Estimates, from a fitted model

Columns: ML-estimated highest zone-centre phonon frequency [cm⁻¹]; ML-estimated modulus of compression [GPa]; ML-estimated thermal conductivity [W/(cm K)]
R32 GdGa$_{3}$B$_{3.4}$Au$_{0.6}$O$_{12}$, 1328 170 0.0370
P2/c ZrGeF6, 615 43 0.0143
Rb2PtCl4, 326 13 0.0091
RbRhO$_{2}$, 581 100 0.054
CuW$_{0.8}$Mo$_{0.2}$O$_{4}$, 938 130 0.0314
Ca$_{4}$Cd$_{5}$As$_{2}$P$_{4}$, 270 58 0.0207
P4$_{2}$/mnm Si$_{0.65}$Ti$_{0.35}$O$_{2}$, 973 220 0.099
orthorhombic perovskite GaTbO$_{3}$, 678 190 0.057
P2$_{1}$/c Rb$_{3}$As$_{2}$Te$_{11}$, 218 15 0.0052
K$_{2}$RbPtF$_{5}$, 526 32 0.0102
V$_{2}$C$_{2}$O$_{9}$, 1631 25 0.0438
P2$_{1}$3 TiTe$_{2}$O$_{8}$, 940 80 0.0484
InP$_{0.88}$Sb$_{0.12}$, 324 65 0.121
NdAl3(FeO3)4, 779 210 0.054
Zn$_{0.9}$Co$_{0.1}$F$_{2}$, 529 100 0.0360
ZnO0.1S0.9, 419 80 0.063
PrTmNiGe2B4, 748 140 0.148
YMnTeO6, 718 140 0.0424
Tl2S3, 386 24 0.0074
Si$_{5}$O$_{3}$Te, 938 32 0.0408
Ba$_{2}$B$_{3}$Au, 804 59 0.0412
OIB, 1626 13 0.0458
LiNa(CN)$_{2}$, 2066 18 0.0231
SrSn(SiO3)3, 1099 120 0.0271
KInO$_{2}$, 485 100 0.059
Ta$_{3}$Cl$_{8}$, 420 26 0.0242
VGaMoO7, 1034 47 0.0251
La$_{2}$SrC$_{2}$O$_{7}$, 1443 80 0.0158
P21/c Tb2RuSrO6, 687 150 0.0210
Rb$_{2}$PdCl$_{4}$, 328 14 0.0115
KCs2DyF6, 451 32 0.0110
Cr(ClO3)3, 1193 13 0.0183